Machine-learning estimates, not calculations

## rhombohedral PdCoO₂ (011̄2) with a pyrite-type PdAs₂ (110) overlayer
surrogate r²SCAN+rVV10 results
work per unit area to separate the interface into two free surfaces: 1.46 J m-2